ML estimates for possibly hypothetical materials (not simulated directly).

Zr5NbAg4 (space group P4/mmm) / ML-r2SCAN meta-GGA / highest plasma frequency: 4.22 eV
MgZr₂Sn₄ intermetallic (space group P2/m) / ML-r2SCAN meta-GGA / highest plasma frequency: 3.83 eV
La₆RhAu₂ intermetallic (space group P2₁/c) / ML-r2SCAN meta-GGA / highest plasma frequency: 1.92 eV
Y₈MnNi₁₀Ir intermetallic (space group C2/m) / ML-r2SCAN meta-GGA / highest plasma frequency: 2.83 eV
Al₂La₁₄Si₂Sn (space group P222) / ML-r2SCAN meta-GGA / highest plasma frequency: 2.02 eV
MnBi3Te8 (space group R-3m) / ML-r²SCAN+rVV10 / highest plasma frequency: 2.47 eV
ScAl₃Zn₂ intermetallic (space group Pmc2₁) / ML-r2SCAN meta-GGA / highest plasma frequency: 4.50 eV
VMoNi₂ intermetallic (space group P4/mmm) / ML-r2SCAN meta-GGA / highest plasma frequency: 5.72 eV